Estimates for ideal, clean interfaces

According to estimated r2SCAN+rVV10, Sn (110)/PbSe (110) (remark: this method failed a lab check: work of separation) has a work of separation of 0.66 J/m². According to estimated r2SCAN+rVV10, OsAs2 (010)/rhombohedral LaAlO3 (10-14) has a work of separation of 1 J/m². According to estimated r2SCAN+rVV10, Immm V3B4(001) on Pm-3m MgAu(100) has a work of separation of 3.05 J/m². According to estimated r2SCAN+rVV10, TbZn (100)/Xe (100) (remark: this method failed a lab check: work of separation) has a work of separation of 0.36 J/m². According to estimated r2SCAN+rVV10, ZnGeO3 (0001)/GaSb (111)B has a work of separation of 0.96 J/m². According to estimated r2SCAN+rVV10, Ti2AlC (0001)/Nb4AlC3 (0001) has a work of separation of 4.97 J/m². At the estimated r2SCAN+rVV10 level, Mg(0001) on MoN-ended MoN(11−20) (δ-MoN structure) (remark: this method has passed no lab check, and failed one on pairs that react) shows a work of separation of 2.35 J/m². According to estimated r2SCAN+rVV10, Ta5N6 (0001)/Cu3Au (100) has a work of separation of 2.63 J/m². At the estimated r2SCAN+rVV10 level, Bi2Ru2O7 (100)/B (01-12) (remark: this method failed a lab check: work of separation) shows a work of separation of 4.41 J/m². According to estimated r2SCAN+rVV10, Zr2InN (0001)/TiSb2 (110) has a work of separation of 3.48 J/m². According to estimated r2SCAN+rVV10, CuCl (100)/La4Ti3O12 (10-14) has a work of separation of 0.93 J/m². According to estimated r2SCAN+rVV10, I4/mcm Hf2Ge(211) on Fm-3m CaS(100) (remark: this method failed a lab check: work of separation) has a work of separation of 0.91 J/m². According to estimated r2SCAN+rVV10, Ru (0001)/YAlO3 (110) (remark: this method failed a lab check: work of separation) has a work of separation of 1.18 J/m². According to estimated r2SCAN+rVV10, P21/c GeS2(001) on I4/mcm TlInSe2(100) has a work of separation of 0.2 J/m². According to estimated r2SCAN+rVV10, ScPt3 (110)/Ca (100) has a work of separation of 3.76 J/m². At the estimated r2SCAN+rVV10 level, perovskite CaSnO3 (010)/CoAl2O4 (100) shows a work of separation of 2.83 J/m². According to estimated r2SCAN+rVV10, TaB2 (10-12)/ZnCl2 (010) (remark: this method failed a lab check: work of separation) has a work of separation of 1.72 J/m². According to estimated r2SCAN+rVV10, WN (10-12)/Ag2SeO4 (011) (remark: this method failed a lab check: work of separation) has a work of separation of 3.37 J/m². According to estimated r2SCAN+rVV10, YCuO2 (10-10)/Bi2O2Se (101) has a work of separation of 0.53 J/m². According to estimated r2SCAN+rVV10, I4/mcm Zr2Ni(101) on I4/mcm Ir3Si(001) has a work of separation of 5.45 J/m². According to estimated r2SCAN+rVV10, Nb2GaC (0001)/Al (110) has a work of separation of 3.7 J/m². According to estimated r2SCAN+rVV10, a Li (110) coating on diamond-type C (110) (remark: this method failed its lab check) has a work of separation of 2.53 J/m². According to estimated r2SCAN+rVV10, Im-3m W(100) on P-62m Pd2Ge(10-10) has a work of separation of 4.28 J/m². At the estimated r2SCAN+rVV10 level, Ir (111)/Fe2B (101) shows a work of separation of 4.79 J/m².